Surrogate-model predictions

Q: What does ML-predicted HSE06 give for Ga on the N sublattice with one Ta atom in place of a host B atom as its nearest neighbour in bulk hexagonal BN?
A: The binding energy (attraction positive) for Ga_N(0) + Ta_B(0) → Ga_N–Ta_B(0) is 3.45 eV.

Q: What does surrogate HSE give for a pair made of substitutional vanadium on the silicon site and a cobalt interstitial in 4H-SiC (remark: shallow levels aren't counted)?
A: The (+/2+) defect level above the top of the valence band is 0.66 eV.

Task: estimate the ML-predicted r2SCAN result for interstitial Cl diffusion in Y2O3 (Ia-3) (bixbyite, charge +3).
Answer: migration barrier 1.91 eV

Task: estimate the ML-predicted HSE06 result for La on the Ga site paired with Se in place of one As atom in cubic GaAs.
Answer: E_B (neutral) 0.22 eV

Task: estimate the ML-predicted HSE06 result for the Lu_Hf-Sn_Hf pair in m-HfO2.
Answer: binding energy of the +1 complex 0.16 eV

Q: What does estimated HSE06 give for Hf occupying one Zr site next to one As atom in place of a host Zr atom in monoclinic ZrO2 (P21/c)?
A: The energy gain upon As_Zr(+1) + Hf_Zr(0) → As_Zr–Hf_Zr(+1) is 0.03 eV.

Task: estimate the surrogate HSE06 result for the Pt_Si-Co_i complex in silicon.
Answer: binding energy (positive if they attract) (between neutral defects) 1.24 eV

Q: What does estimated HSE06 give for C in place of one Si atom next to Y substituting for Si in β-Si3N4 (P63/m)?
A: The binding energy of the pair in charge state -3 is 0.24 eV.

Q: What does ML-HSE06 give for the Ge_Si-I_O pair in α-quartz SiO2 (P3221) (remark: shallow levels aren't counted)?
A: The location of ε(+2/+1) above the valence band edge is 0.4 eV.

Task: estimate the surrogate r2SCAN result for the interstitial I atom in charge state +1 in GaN (wurtzite).
Answer: long-range migration barrier 1.16 eV

Q: What does estimated HSE06 give for the nearest-neighbour configuration of the F_O substitutional defect and S substituting for O in wurtzite BeO (P63mc) (remark: shallow levels aren't counted)?
A: The ε(+1/-1) − E_V is 7.49 eV.

Q: What does ML-HSE06 give for the O_i defect and the Mo-on-Ga substitution on neighbouring sites in β-Ga2O3?
A: The binding energy (positive if they attract) (Mo_Ga(+1) + O_i(-2) → Mo_Ga–O_i(-1)) is 1.85 eV.

Q: What does ML-HSE06 give for Na at a site normally held by In as a nearest neighbour of one C atom in an interstitial position in CuAu-I ordered InGaAs2 (P-4m2) (an ordered alloy)?
A: The energy lowering upon pairing, Na_In(-2) + C_i(+2) → Na_In–C_i(0) is 1.84 eV.

Q: What does surrogate HSE06 give for Li at a Zr site beside Fe in place of one Zr atom in Hf0.5Zr0.5O2 in hafnia's polar orthorhombic form, with Hf and Zr in alternate (001) planes (remark: shallow levels aren't counted)?
A: The transition level above valence band (+1/0) is 0.79 eV.

Task: estimate the surrogate r2SCAN result for diffusing Cu interstitials in the +3 charge state in rutile SnO2.
Answer: long-range migration barrier 0.51 eV

Q: What does ML-HSE06 give for Nb substituting for Al beside F replacing an O atom in α-Al2O3?
A: The neutral-state association energy is 1.85 eV.